Machine-learning estimates, not calculations

Calculations on the cubic Ag (100)/orthorhombic SrZnO2 (100) interface with ML-predicted r2SCAN+rVV10 (remark: this method failed a lab check: work of separation) yield an ideal work of separation (W_sep) of 0.7 J m-2.
With ML-predicted r2SCAN+rVV10, we obtain for the tetragonal MoO2 (001)/cubic V3Sn (100) interface an ideal work of separation (W_sep) of 3.5 J m-2.
Calculations on P63/mmc Ti2AlC(0001) on R-3m Ti5Al2C3(0001) with ML-predicted r2SCAN+rVV10 yield an ideal work of separation (W_sep) of 4.7 J m-2.
With ML-predicted r2SCAN+rVV10, we obtain for P63/mmc Tc(0001) on Pnma YScO3(110) (remark: this method failed a lab check: work of separation) an ideal work of separation (W_sep) of 1.6 J m-2.
Calculations on the cubic YH2 (110)/cubic Cr (111) interface with ML-predicted r2SCAN+rVV10 yield an ideal work of separation (W_sep) of 2.3 J m-2.
Calculations on a film of Ce (111) on LaOCl (001) with ML-predicted r2SCAN+rVV10 (remark: this method failed a lab check: a work of adhesion's change between two substrates) yield a separation work of 0.8 J m-2.
With ML-predicted r2SCAN+rVV10, we obtain for the hexagonal Hf5Ge3 (10-11)/monoclinic In6S7 (001) interface (remark: this method failed a lab check: work of separation) an ideal work of separation (W_sep) of 2.4 J m-2.
Calculations on P-3m1 SrMg2N2(0001) on Pnma BaCO3(001) with ML-predicted r2SCAN+rVV10 yield an ideal work of separation (W_sep) of 0.7 J m-2.